Rough figures, taken from calculations and perturbed at random.

Based on approximate r²SCAN, the ΔEm ([0 1 0] direction) for migration of the Cl_O–V_O pair in θ-alumina (3+ charge state) is estimated at 2.92 eV.
Within the approximate r²SCAN+rVV10 with HSE06 band edges approximation, the barrier height for electrons going from HfNCl to BiClTe for a BiClTe/HfNCl van der Waals heterostructure takes the value about 0.2 eV.
[approximate r²SCAN with HSE06 band edges] The n-type Schottky barrier height for Rh2Sn on Cd2SeTe(110) (remark: this method failed its lab check) is 0.19 eV.
For the In0.25Ga0.75As-on-GaAs(001) heterointerface, the barrier height for holes going from In0.25Ga0.75As to GaAs expected from approximate HSE06 is 0.16 eV.
At the approximate HSE06 + spin-orbit coupling level, the change in electron Schottky barrier height for B_Si at the a-Ni0.50Si0.50/Si contact (plane 3, site 1, 4 Si neighbours, sample 1) is 0.46 eV.
Note that the approximate HSE06 ΔEm ([0 1 0] direction) for Si migration by the interstitial mechanism in YF3 (Pnma, orthorhombic, charge 0) is about 0.6 eV.
